- Sr4GeCrSe2 (space group P2/m, no. 10): ML-r²SCAN+rVV10 R(550 nm) 29.0 %
- La3Ru4Ge4 (space group I-43m): ML-DFT-r2SCAN R(550 nm) 47.1 %
- Ca4La6Ga3Pt2 (space group P-4m2): ML-r²SCAN+rVV10 R(550 nm) 57.5 %
- KLa2Ti3O9 (space group P-3m1): ML-r²SCAN+U R(550 nm) 10.3 %
- ZrTa2Al2Co3Cu (space group P4/mmm, no. 123): ML-DFT-r2SCAN R(550 nm) 52.3 %
- ScZr2Ni9 (space group P4/mmm): ML-DFT-r2SCAN R(550 nm) 63.6 %
- In3Rh2O (space group P4132, no. 213): ML-DFT-r2SCAN R(550 nm) 43.2 %
- Ba2Ni4Ge3Sb (space group P4mm, no. 99): ML-DFT-r2SCAN R(550 nm) 42.4 %
- Cr2YPd2 (space group C2/m, no. 12): ML-DFT-r2SCAN R(550 nm) 50.5 %
- Ti4C2As (space group Cmcm, no. 63): ML-DFT-r2SCAN R(550 nm) 45.0 %
- ScTiIrCu (space group F-43m, no. 216): ML-DFT-r2SCAN R(550 nm) 43.3 %
- Zr5RhIn4 (space group P4/mmm): ML-DFT-r2SCAN R(550 nm) 47.5 %
- MnNb7Al3Mo3Pt3 (space group Cm, no. 8): ML-DFT-r2SCAN R(550 nm) 58.6 %
- La2Pt3PdZn4 (space group P-4m2, no. 115): ML-DFT-r2SCAN R(550 nm) 50.4 %
- Sc6As2TeS3 (space group C2/m): ML-r²SCAN+rVV10 R(550 nm) 24.9 %
- Mn2RhZn (space group F-43m): ML-DFT-r2SCAN R(550 nm) 51.0 %
- Ru2RhGa2 (space group P4/mbm, no. 127): ML-DFT-r2SCAN R(550 nm) 59.4 %
- Ac2Ni4Ge3Sb (space group P-4m2, no. 115): ML-DFT-r2SCAN R(550 nm) 44.1 %
- Ba5Ti12Cu6As9P3 (space group Cmm2, no. 35): ML-DFT-r2SCAN R(550 nm) 41.1 %
- SrY3Au9 (space group C2/m, no. 12): ML-DFT-r2SCAN R(550 nm) 51.9 %
- ScCoNiSn (space group F-43m, no. 216): ML-DFT-r2SCAN R(550 nm) 49.8 %
- PrNiIn (space group P-62m): ML-DFT-r2SCAN R(550 nm) 56.6 %
- Ag2Au9Sn (space group P4/mmm, no. 123): ML-DFT-r2SCAN R(550 nm) 67.0 %
- Ag8P8PdRh3 (space group I4/mmm, no. 139): ML-DFT-r2SCAN R(550 nm) 46.5 %